1. C$_4$H$_8$BCaO$_4$ (P$\bar{1}$, No. 2): ML-r²SCAN and r²SCAN+rVV10 electronic dielectric constant 2.46